Task: estimate the ML-r²SCAN result for CaLa2Ga2Sn4 [Cc].
Answer: elastic constant (C33) 90 GPa

Q: What does ML-r²SCAN+rVV10 and r²SCAN give for Bi2Te2S [R-3m]?
A: The electron polaron mass is 0.12 m_e.

Q: What does ML-r²SCAN give for Zn2Cr2In3NiRu4 [Amm2]?
A: The cohesive energy with spin-orbit coupling is 3.8 eV/atom.

Q: What does ML-r²SCAN give for Ti2InHg3Au2 [P4/mmm]?
A: The states at the Fermi level is 0.54 per eV per atom.

Q: What does ML-r²SCAN give for Mn8Ni13P8 [I-4m2]?
A: The density is 7.1 g/cm³.

Task: estimate the ML-r²SCAN result for MgAg3Zn2 [Cmmm].
Answer: lowest plasma frequency 7.7 eV

Q: What does ML-r²SCAN give for PtAl3 [R-3m]?
A: The elastic constant (C13) is 78 GPa.

Task: estimate the ML-r²SCAN+rVV10 with HSE06 band edges result for cubic RhSi(110) on cubic SiGe(110) (remark: this method failed a lab check).
Answer: hole barrier 0.2 eV

Q: What does ML-r²SCAN give for MgGeSe [Pca21] (temp. 300 K)?
A: The isochoric heat capacity is 1.6 MJ/(m³ K).

Task: estimate the ML-r²SCAN result for U5Al3 [P63/mcm].
Answer: reflectance (dip in reflectance) 59 %

Task: estimate the ML-r²SCAN+U result for LiNiNO4 [Cmcm] (at 300 K).
Answer: four phonon percent of heat carrying phonons scattering 14

Task: estimate the ML-r²SCAN result for Sc2Zn3Ag4 [P-3m1].
Answer: wavelength (dip in reflectance) 438 nm